Machine-learning estimates, not calculations

## monoclinic HfO2 (space group P21/c), nearest-neighbor pair of substitutional Sr on the Hf sublattice and a Be_Hf substitution
ML-estimated HSE06 results
equilibrium binding energy at the conduction band's bottom: -0.15 eV